Y3RuIn (Fmmm) / ML-DFT-r2SCAN / unscreened free-electron (Drude) plasma energy: 2.66 eV
Ni2InS3 (Cc) / ML-DFT-r2SCAN / DOS at E_F: 0.176 per eV per atom
Dy2Co6Ni5Ru4 (P3) / ML-DFT-r2SCAN / density ρ: 10.1 g/cc
Lu2HfO4S (R-3m) / ML-DFT-r2SCAN / average energy of the polar longitudinal-optic modes: 58.7 meV
MgBiSe2S2Cl5 (P21/c) / ML-r2SCAN shifted to the HSE06 gap + SOC / ideal solar conversion efficiency of a 0.5 micron thick PV cell without phonon-assisted absorption: 14.8 %
NaSc(BH4)4 (Ccc2) / ML-r2SCAN shifted to the HSE06 gap / refractive index n in the crystallographic c direction at λ = 589 nm: 1.59
Ir5LiP (P4/mmm), Vac_Ir⁰, Ir-rich / ML-DFT-r2SCAN / change in net magnetic moment: 0.00 μB
C11H12CoP2O4 (P-1) / ML-r2SCAN+rVV10 / energy separation to the next valence band of the same spin: 0.080 eV
Ti4Te3Ir4S (P321) / ML-r2SCAN+rVV10 / cohesive energy E_c: 5.86 eV atom⁻¹
SrAsLiO3 (Cmcm) / ML-DFT-r2SCAN / formation energy with SOC: -2.26 eV atom⁻¹
YRh3B (Pm-3m) / ML-DFT-r2SCAN / vibrational Helmholtz free energy at 298 K: -2 meV atom⁻¹
K3SrSeBr3 (P4/mmm) / ML-DFT-HSE06 / estimated lowest direct bandgap: 3.69 eV